{"formula": "Ba3SbN", "sg": "P63/mmc, hexagonal", "case": "Fe_Sb", "xc": "ML-r2SCAN+rVV10 with HSE06 band edges", "remark": "further charges may be stable", "transition level above valence band (+1/0) [eV]": 0.50}